Formula; Method; Remark; Volumetric mass density [g/cm3]
a-W0.57B0.39Mg0.04; ML-DFT-r2SCAN; a learned potential made the glass; 15.01
non-crystalline Te0.48As0.26Sb0.2Se0.06; ML-r2SCAN+rVV10; a learned potential made the glass; 5.56
non-crystalline silicon aluminum calcium oxynitride (Si0.69Al0.24Ca0.07O0.831N0.653); ML-r2SCAN+rVV10; a learned potential made the glass; 2.84
non-crystalline Zr0.69Ge0.17Si0.14Ox; ML-r2SCAN+rVV10; a learned potential made the glass; 4.84
non-crystalline hafnium barium silicon oxynitride (Hf0.48Ba0.41Si0.11O0.636N0.636); ML-r2SCAN+rVV10; a learned potential made the glass; 6.95
non-crystalline B0.77Mg0.15P0.08Ox; ML-r2SCAN+rVV10; a learned potential made the glass; 2.12
amorphous Co49Nb36Ti15; ML-DFT-r2SCAN; a learned potential made the glass; 8.15
non-crystalline Te0.47Si0.42In0.11; ML-r2SCAN+rVV10; a learned potential made the glass; 4.47
amorphous Fe55Al45 oxide; ML-r2SCAN+rVV10; a learned potential made the glass; 4.24
amorphous Ga12Se88; ML-r2SCAN+rVV10; a learned potential made the glass; 4.34
non-crystalline Zr0.53Ti0.36Ba0.11O1.89; ML-r2SCAN+rVV10; a learned potential made the glass; 4.93
non-crystalline In0.9W0.07La0.03Ox; ML-r2SCAN+rVV10; a learned potential made the glass; 6.94
a-W0.47B0.34Ta0.19; ML-DFT-r2SCAN; a learned potential made the glass; 15.80
non-crystalline S0.57Al0.32Te0.11; ML-r2SCAN+rVV10; a learned potential made the glass; 3.03
non-crystalline Se0.89Ag0.11; ML-r2SCAN+rVV10; a learned potential made the glass; 4.89
amorphous In59Te30Mo11 oxide; ML-r2SCAN+rVV10; a learned potential made the glass; 6.27
non-crystalline aluminum boron silicon oxynitride (Al0.42B0.37Si0.21O1.248N0.238); ML-r2SCAN+rVV10; a learned potential made the glass; 2.53
a-Co0.67B0.2Si0.13; ML-DFT-r2SCAN; a learned potential made the glass; 7.73
non-crystalline silicon niobium aluminum oxynitride (Si0.55Nb0.35Al0.1O1.653N0.315); ML-r2SCAN+rVV10; a learned potential made the glass; 3.29
non-crystalline germanium-arsenic-tellurium (50 at.% Ge, 25 at.% As and 25 at.% Te); ML-r2SCAN+rVV10; a learned potential made the glass; 5.31
non-crystalline Hf0.42P0.36B0.22O2.07; ML-r2SCAN+rVV10; a learned potential made the glass; 4.96
non-crystalline Ta0.53Sr0.37Zn0.1O1.8; ML-r2SCAN+rVV10; a learned potential made the glass; 6.62
amorphous Ge50Al40Zr10 oxide; ML-r2SCAN+rVV10; a learned potential made the glass; 4.02
non-crystalline Zr0.52Sn0.31Zn0.17O1.83; ML-r2SCAN+rVV10; a learned potential made the glass; 5.85
amorphous Si56Hf44 oxynitride with 37% N; ML-r2SCAN+rVV10; a learned potential made the glass; 5.92
non-crystalline Al0.83B0.13Si0.04Ox; ML-r2SCAN+rVV10; a learned potential made the glass; 3.01
amorphous La55Te33Ti6Lu6 oxide; ML-r2SCAN+rVV10; a learned potential made the glass; 5.95
non-crystalline tantalum oxynitride (TaO1.024N0.984); ML-r2SCAN+rVV10; a learned potential made the glass; 8.52
non-crystalline In0.41W0.32Zn0.27O1.85; ML-r2SCAN+rVV10; a learned potential made the glass; 6.60
amorphous In66Sn20W14 oxide; ML-r2SCAN+rVV10; a learned potential made the glass; 6.89
non-crystalline Ta0.69Ba0.2Ge0.11O2.15; ML-r2SCAN+rVV10; a learned potential made the glass; 6.93
a-Co0.77W0.13B0.1; ML-DFT-r2SCAN; a learned potential made the glass; 10.66